Crystal	Space group	Functional	Shear modulus [GPa]
orthorhombic Zr3GeAs2	Immm, #71	ML-r2SCAN meta-GGA	70
orthorhombic BiAg2Na4As	Amm2, #38	ML-r2SCAN meta-GGA	14
HfTaV7Ga16Ni7	Pmc21	ML-r²SCAN+rVV10	86
LaRh6GaGe3	P-6m2	ML-r2SCAN meta-GGA	77
hexagonal CuLiSe4	P63/mmc, #194	ML-r2SCAN meta-GGA	18
Sc2MgTiC	P4/mmm	ML-r2SCAN meta-GGA	76
orthorhombic NiCaGe2	Cmcm, #63	ML-r2SCAN meta-GGA	41
rhombohedral Sr4ZnO6H2	R-3m, #166	ML-r²SCAN+U+rVV10	33